Formula, Symmetry, Functional, Result
cubic GaSb(110)/proustite Ag3AsS3(11-20), -, ML-r2SCAN+rVV10, interfacial dipole -0.1 eV
Ag2Cu2TiS4, I-42m, ML-r2SCAN+rVV10, phonon free energy F_ph(1000 K) -397 meV/atom
BaYCuTe2Se, Cmcm, ML-r2SCAN+rVV10 and r2SCAN, binding energy E_pol of a hole polaron 22 meV
RbReS4, Pnma, ML-r2SCAN shifted to the HSE06 gap, long-wavelength refractive index 2.4
Ca8AlGe8Au10, Cmmm, ML-r²SCAN, DOS at E_F 0.28 per eV per atom
Sr2Mg48ZnGa2Rh4, P-42m, ML-r²SCAN, incompressibility K 44 GPa
YCuAlP2, P3m1, ML-r²SCAN, highest phonon frequency ω_max 409 1/cm
PbFCl-type LaSF(001) deposited on monoclinic Y2MoO6(010), -, ML-r2SCAN+rVV10 with HSE06 band edges, barrier height for electrons going from Y2MoO6 to LaSF 0.0 eV
Cs3Cu2Br, P4/mmm, ML-r²SCAN, m_h (∥ ab) 0.7 mₑ
SrY2CoO5, Immm, ML-r2SCAN+U, universal elastic anisotropy index 1.4
GaAsTe, R-3m, ML-r2SCAN+rVV10, highest phonon frequency ω_max 274 1/cm
ErAl5Sb6, C2/m, ML-r2SCAN+rVV10, spectral reflectance R(λ) at 633 nm 46 %